## Na3Gd2YTl6F18 (C2), T/K = 300
ML-DFT-r2SCAN results
isotopically pure lattice thermal conductivity: 0.58 W/(m K)

## Bi(SH)S (Pnma), T/K = 300
ML-r²SCAN+rVV10 results
isotopically pure lattice thermal conductivity: 1.89 W/(m K)

## K2TlLaF8 (P2/m), T/K = 300
ML-DFT-r2SCAN results
isotopically pure lattice thermal conductivity: 1.41 W/(m K)

## Ba3O2Te (I4/mmm), T/K = 300
ML-DFT-r2SCAN results
isotopically pure lattice thermal conductivity: 1.92 W/(m K)

## Cs2MgSnTe4 (I-42m)
ML-r²SCAN+rVV10 results
mean lattice thermal conductivity with one isotope of each element at 300 K by the Boltzmann equation in r2SCAN: 1.09 W/(m K)

## CdSc2S4 (Fd-3m), T/K = 300
ML-DFT-r2SCAN results
isotopically pure lattice thermal conductivity: 6.9 W/(m K)

## Cs2La2Te3S (P1)
ML-DFT-r2SCAN results
mean lattice thermal conductivity with one isotope of each element at 300 K by the Boltzmann equation in r2SCAN: 0.82 W/(m K)

## CoNiTi2O6 (R3), at 300 K
ML-r²SCAN+U results
isotopically pure lattice thermal conductivity: 9.9 W/(m K)

## TiGeO6 (C2/m), T/K = 300
ML-r²SCAN+rVV10 results
isotopically pure lattice thermal conductivity: 9.8 W/(m K)

## BeSiO3 (Cc), temperature: 300
ML-DFT-r2SCAN results
mean lattice thermal conductivity with one isotope of each element at 300 K by the Boltzmann equation in r2SCAN: 29.8 W/(m K)

## YAcS3 (P21/m)
ML-r²SCAN+rVV10 results
mean lattice thermal conductivity with one isotope of each element at 300 K by the Boltzmann equation in r2SCAN: 2.87 W/(m K)

## K2InCl5·H2O (Pnma), T/K = 300
ML-DFT-r2SCAN results
isotopically pure lattice thermal conductivity: 0.59 W/(m K)

## Cs2NaFeH6 (P-3m1), temperature: 300
ML-DFT-r2SCAN results
mean lattice thermal conductivity with one isotope of each element at 300 K by the Boltzmann equation in r2SCAN: 2.21 W/(m K)

## MgSO4 (R3m), temperature: 300
ML-DFT-r2SCAN results
mean lattice thermal conductivity with one isotope of each element at 300 K by the Boltzmann equation in r2SCAN: 5.3 W/(m K)

## LiMgAlP2 (P-4m2), temperature: 300
ML-r²SCAN+rVV10 results
mean lattice thermal conductivity with one isotope of each element at 300 K by the Boltzmann equation in r2SCAN: 14.1 W/(m K)

## NiPtO3 (Pna21), at 300 K
ML-r²SCAN+U results
isotopically pure lattice thermal conductivity: 21.3 W/(m K)

## ClMnAsO6 (P-1), at 300 K
ML-DFT-r2SCAN results
isotopically pure lattice thermal conductivity: 9.8 W/(m K)

## Dy3CuTiS7 (P63), T/K = 300
ML-DFT-r2SCAN results
isotopically pure lattice thermal conductivity: 1.55 W/(m K)

## Ra2Hf9Ti3O26 (P-1)
ML-DFT-r2SCAN results
mean lattice thermal conductivity with one isotope of each element at 300 K by the Boltzmann equation in r2SCAN: 3.08 W/(m K)

## KSrRuO3 (C2/m), T/K = 300
ML-DFT-r2SCAN results
isotopically pure lattice thermal conductivity: 5.0 W/(m K)

## Mg2V2CdTe2O12 (P-1), T/K = 300
ML-DFT-r2SCAN results
isotopically pure lattice thermal conductivity: 2.42 W/(m K)

## MgB12H12 (Cc), T/K = 300
ML-DFT-r2SCAN results
isotopically pure lattice thermal conductivity: 1.38 W/(m K)

## KLaSiSe4 (P21)
ML-DFT-r2SCAN results
mean lattice thermal conductivity with one isotope of each element at 300 K by the Boltzmann equation in r2SCAN: 0.55 W/(m K)

## Ag2BeSiO4 (P21/c), T/K = 300
ML-DFT-r2SCAN results
isotopically pure lattice thermal conductivity: 1.94 W/(m K)

## Tm2Ge4Te2S5 (R3m), T/K = 300
ML-r²SCAN+rVV10 results
isotopically pure lattice thermal conductivity: 1.89 W/(m K)

## Tl3POS3 (P63), T/K = 300
ML-DFT-r2SCAN results
isotopically pure lattice thermal conductivity: 0.42 W/(m K)

## Ba2SnO4 (R-3), temperature: 300
ML-DFT-r2SCAN results
mean lattice thermal conductivity with one isotope of each element at 300 K by the Boltzmann equation in r2SCAN: 1.42 W/(m K)

## SrMg2P2 (P-3m1)
ML-DFT-r2SCAN results
mean lattice thermal conductivity with one isotope of each element at 300 K by the Boltzmann equation in r2SCAN: 8.2 W/(m K)

## Cd2Ti2AsP3 (C2), T/K = 300
ML-DFT-r2SCAN results
isotopically pure lattice thermal conductivity: 6.6 W/(m K)

## Pm2TiO5 (Pnma)
ML-DFT-r2SCAN results
mean lattice thermal conductivity with one isotope of each element at 300 K by the Boltzmann equation in r2SCAN: 5.8 W/(m K)

## Cu2BeGeS4 (I-4), T/K = 300
ML-r²SCAN+rVV10 results
isotopically pure lattice thermal conductivity: 9.2 W/(m K)

## Na3Fe7Pt3O18 (Cc), T/K = 300
ML-DFT-r2SCAN results
isotopically pure lattice thermal conductivity: 4.7 W/(m K)